# Output of a DFT surrogate for known or invented materials (not calculations)

1. InMoSe2 (P63/mmc), (20-21) surface: ML-DFT-PBEsol workfunction 4.38 eV